{"compound": "K2CdSnTe4", "space_group": "I-42m, no. 121", "system": "potassium vacancy hopping, ion charge: 1, path: the easiest", "method": "ML-HSE06 on a learned potential's paths", "diffusion barrier [eV]": 0.7}
{"compound": "Hg4OI6", "space_group": "P63mc, no. 186", "system": "iodine vacancy hopping, ion charge: -1, path: the easiest", "method": "ML-r²SCAN+rVV10 on a learned potential's paths", "diffusion barrier [eV]": 0.6}
{"compound": "Ba2Mg3", "space_group": "Immm, no. 71", "system": "magnesium vacancy hopping, path: the easiest", "method": "ML-r²SCAN on a learned potential's paths", "diffusion barrier [eV]": 0.6}
{"compound": "ZnPuO3", "space_group": "Pnma, no. 62", "system": "zinc vacancy hopping, ion charge: 2, path: the easiest", "method": "ML-HSE06 on a learned potential's paths", "diffusion barrier [eV]": 1.2}
{"compound": "Cu2FeSnS4", "space_group": "I-42m", "system": "Cu migration by the interstitial mechanism, charge: 1, path: the easiest", "method": "ML-r²SCAN on a learned potential's paths", "diffusion barrier [eV]": 0.2}
{"compound": "Sr2FeGe2O7", "space_group": "P21212, no. 18", "system": "interstitial strontium (Sr_i) diffusion, ion charge: 2, path: the easiest", "method": "ML-HSE06 on a learned potential's paths", "diffusion barrier [eV]": 0.8}
{"compound": "Pb8Ti15SiO48", "space_group": "Cm, no. 8", "system": "oxygen vacancy hopping, ion charge: -2, path: the easiest", "method": "ML-r²SCAN on a learned potential's paths", "diffusion barrier [eV]": 0.9}
{"compound": "Sc2O", "space_group": "Pn-3m, no. 224", "system": "oxygen vacancy hopping, path: the easiest", "method": "ML-r²SCAN on a learned potential's paths", "diffusion barrier [eV]": 2.3}
{"compound": "Sc2Te8PdAu3", "space_group": "P-3m1, no. 164", "system": "gold vacancy hopping, path: the easiest", "method": "ML-r²SCAN on a learned potential's paths", "diffusion barrier [eV]": 0.9}
{"compound": "CoIr7", "space_group": "P-6m2", "system": "Ir migration by the vacancy mechanism, path: the easiest", "method": "ML-r²SCAN on a learned potential's paths", "diffusion barrier [eV]": 2.3}
{"compound": "VCdInMoSe8", "space_group": "Cmcm", "system": "In migration by the vacancy mechanism, charge: 3, path: the easiest", "method": "ML-r²SCAN on a learned potential's paths", "diffusion barrier [eV]": 1.1}
{"compound": "pyrochlore yttrium zirconate", "system": "yttrium vacancy hopping, ion charge: 3, path: the easiest", "method": "ML-HSE06 on a learned potential's paths", "diffusion barrier [eV]": 2.3}